# Machine-learning estimates for known or invented materials (not calculations)

[ML-r2SCAN+D3] amorphous Sb11Si19Se70 (remark: a learned potential made the glass): formation energy = -0.27 eV/atom
[ML-r2SCAN+D3] amorphous Si23Sb8Se31Te38 (remark: a learned potential made the glass): formation energy = -0.15 eV/atom
[ML-r2SCAN] amorphous Si51Mg49 oxynitride with 36% N (remark: a learned potential made the glass): formation energy = -2.21 eV/atom
[ML-r2SCAN+D3] Ga₅₈Ge₄₂ glass (remark: a learned potential made the glass): formation energy = -0.35 eV/atom
[ML-r2SCAN+D3] Te₅₀Se₃₂Si₁₀Ga₈ glass (remark: a learned potential made the glass): formation energy = -0.11 eV/atom
[ML-r2SCAN] amorphous Si49Sr27La15Sc9 oxynitride with 6% N (remark: a learned potential made the glass): formation energy = -3.15 eV/atom
[ML-r2SCAN+D3] Te₅₁Sb₂₅Ge₂₄ glass (remark: a learned potential made the glass): formation energy = 0.03 eV/atom
[ML-r2SCAN] amorphous As45Al29Y26 oxide (remark: a learned potential made the glass): formation energy = -2.76 eV/atom
[ML-r2SCAN] La₂O₃-SiO₂ glass (molar ratio 39.9:60.1) (remark: a learned potential made the glass): formation energy = -3.43 eV/atom
[ML-r2SCAN+D3] amorphous Ge20As8Se72 (remark: a learned potential made the glass): formation energy = -0.11 eV/atom
[ML-r2SCAN] Al₂O₃-SiO₂-MgO glass (molar ratio 40.8:31:28.2) (remark: a learned potential made the glass): formation energy = -3.04 eV/atom
[ML-r2SCAN] amorphous Ga76Cr18Ti6 oxynitride with 5% N (remark: a learned potential made the glass): formation energy = -2.29 eV/atom
[ML-r2SCAN+D3] amorphous Ge50Ga9Se28Te13 (remark: a learned potential made the glass): formation energy = -0.09 eV/atom
[ML-r2SCAN+D3] amorphous Ga20Si12Se29Te39 (remark: a learned potential made the glass): formation energy = -0.25 eV/atom
[ML-r2SCAN] amorphous Si78Ti22 oxide (remark: a learned potential made the glass): formation energy = -2.94 eV/atom
[ML-r2SCAN] Si₀.₇La₀.₂₇Y₀.₀₃O₁.₃₉N₀.₃₁ glass (remark: a learned potential made the glass): formation energy = -2.80 eV/atom
[ML-r2SCAN] amorphous Sr51As44Al5 oxynitride with 38% N (remark: a learned potential made the glass): formation energy = -2.00 eV/atom
[ML-r2SCAN] Al₂O₃/La₂O₃-doped SiO₂ glass (8.3 mol% Al₂O₃ and 2.8 mol% La₂O₃) (remark: a learned potential made the glass): formation energy = -2.98 eV/atom
[ML-r2SCAN+D3] Sb₄₂Ga₃₅Ge₂₃ glass (remark: a learned potential made the glass): formation energy = -0.18 eV/atom
[ML-r2SCAN] Ta₂O₅-doped SiO₂ glass (4.7 mol% Ta₂O₅) (remark: a learned potential made the glass): formation energy = -2.92 eV/atom
[ML-r2SCAN] Si₀.₅₂Sr₀.₄₂Y₀.₀₆O₁.₂₅N₀.₂ glass (remark: a learned potential made the glass): formation energy = -2.90 eV/atom
[ML-r2SCAN] La₀.₆Si₀.₂₆Y₀.₁₄O₀.₈₂N₀.₅₄ glass (remark: a learned potential made the glass): formation energy = -2.59 eV/atom
[ML-r2SCAN+D3] Te₅₁Sb₂₅Ge₁₉Si₅ glass (remark: a learned potential made the glass): formation energy = 0.05 eV/atom
[ML-r2SCAN] MgO-Al₂O₃-SiO₂-Ta₂O₅ glass (molar ratio 66.2:21.9:8.8:3.1) (remark: a learned potential made the glass): formation energy = -2.97 eV/atom